Estimates, from a fitted model

For each compound: ML-estimated energy gap [electronvolts]; ML-estimated polycrystalline bulk modulus [GPa]; ML-estimated θ_D [K]; ML-estimated volume per atom [Å³ per atom]
Cs2PdBr3.6Cl2.4 1.6, 12.4, 126, 32
EuRbSiS4 1.8, 28.8, 209, 26
AsTeIr 0.9, 159, 330, 19.4
Bi0.5Na0.5Ti0.9Zr0.1O3 3.4, 105, 419, 12.1
FeCl1.95I0.05 3.8, 25.1, 220, 22
InCrC2O5 2.9, 60, 360, 13.3
Rb3NbTe3.3O0.7 1.8, 14.1, 123, 39
AlCo0.6Ni0.4O3 2.4, 227, 726, 8.9